Learned estimates of DFT results for known or invented materials (not calculations).

Crystal; Space group; Case; Method; Remark; Result
gallium tantalum germanide (GaTaGe2); P4/mmm; neutral Ge vacancy defect, germanium-rich environment; ML-DFT-r2SCAN; -; defect formation energy -0.57 eV
CdAl2GeN4; I-4; -; ML-DFT-r2SCAN; -; rigidity modulus 101 GPa
NiSi(001) on a RbF(100) substrate; -; -; ML-r2SCAN+rVV10 with HSE06 band edges; this method failed a lab check; electron injection barrier 1.56 eV
F-43m BeTe(110) on I-42m Cu2CdGeTe4(001); -; -; ML-r2SCAN+rVV10; this method failed a lab check; W_sep 0.24 J/m^2